According to ML-BEEF-vdW, on RPBE's structures, the (331) surface plane of Sc2NP (space group No. 227) has an E_ads(O) from BEEF-vdW of -1.17 eV. At the ML-r²SCAN level, AlGaN2(10-10) covered by Ti5Sn3 shows an interface energy of 0.14 J/m2.